Estimates for ideal, clean interfaces

Within estimated r2SCAN+rVV10, MgB9N(0001) covered by YScO3(110) is found to have a work of separation of 2.1 J/m².
C2/m ZnV2O6(201) on R-3c Ga2O3(10-11) was studied in estimated r2SCAN+rVV10, where its work of separation equals 2 J/m².
Within estimated r2SCAN+rVV10, Cmcm ZrSi(111) on Fm-3m CdO(100) (remark: this method failed a lab check: work of separation) is found to have a work of separation of 1.8 J/m².
Within estimated r2SCAN+rVV10, MnSb(10-11) covered by Al(100) is found to have a work of separation of 2 J/m².